Estimated by a model fitted to DFT

alpha-aluminum oxide, (La_Al + Ag_Al) complex by surrogate HSE06 → association energy ((Ag_Al–La_Al)⁻ from Ag_Al⁻ + La_Al⁰, positive = bound) 0.54 eV
hexagonal gallium nitride, (Si_Ga + Cl_N) complex by estimated HSE06 → association energy ((Cl_N–Si_Ga)³⁺ from Cl_N²⁺ + Si_Ga⁺, positive = bound) -1.36 eV
monoclinic hafnia, (Sc_Hf + Ni_Hf) complex by estimated HSE06 → association energy ((Ni_Hf–Sc_Hf)⁻ from Ni_Hf⁰ + Sc_Hf⁻, positive = bound) 0.18 eV
3C-SiC (F-43m), Cl on C's site next to F on C's site by ML-estimated HSE06 → association energy ((Cl_C–F_C)⁰ from Cl_C⁺ + F_C⁺ + 2 e⁻, positive = bound) 1.07 eV
beta-Ga2O3 (C2/m), Y on Ga's site next to interstitial Cr by surrogate HSE06 → association energy (neutral pair from neutral constituents, positive = bound) 0.19 eV
monoclinic ZrO2 (P21/c), In on Zr's site next to interstitial N by estimated HSE06 → association energy ((In_Zr–N_i)²⁻ from In_Zr⁻ + N_i⁻, positive = bound) -0.05 eV
hexagonal boron nitride, (Ni_i + Hf_B) complex by ML-estimated HSE06 → association energy (Fermi energy at the valence band edge, positive = bound) -0.89 eV
quartz (silica) (P3221, no. 154), (Y_Si + Hf_Si) complex by estimated HSE06 → association energy (Fermi energy at the valence band edge, positive = bound) 0.6 eV
cubic diamond (carbon), (O_i + Mg_C) complex by ML-HSE06 → association energy ((Mg_C–O_i)²⁻ from Mg_C²⁻ + O_i⁰, positive = bound) 1.65 eV
2H-MoS2 (P63/mmc), vacancy of Mo next to interstitial Co by surrogate HSE06 → association energy ((V_Mo–Co_i)³⁻ from V_Mo³⁻ + Co_i⁰, positive = bound) 2 eV
diamond cubic silicon (Fd-3m, no. 227), (C_i + Cd_Si) complex by ML-estimated HSE06 → association energy ((Cd_Si–C_i)⁻ from Cd_Si⁻ + C_i⁰, positive = bound) 1.3 eV
zinc-blende CdTe (F-43m), In on Cd's site next to Mn on Cd's site by ML-estimated HSE06 → association energy (neutral pair from neutral constituents, positive = bound) 0.62 eV